monoclinic InGa3N4 (010) [wurtzite (11-20)] contacted by fcc Au (110) by ML-r2SCAN+rVV10 with HSE06 band edges (remark: this method failed a lab check) → electron barrier 0.70 eV
amorphous Ge38Si10Te52 by ML-HSE06 (remark: a learned potential made the glass) → estimated gap without tail states 1.34 eV
BaMg4In2 in No. 136 by ML-r²SCAN → plasma frequency 3.45 eV
TiGeVO6 in No. 33 by ML-r2SCAN+U and HSE06 → static dielectric constant 40.9